Values estimated by a neural network (not calculations)

tetragonal Sc2Fe2IrPdAl2 (space group P-4m2)
functional: ML-r²SCAN
predicted band gap: 0.0 eV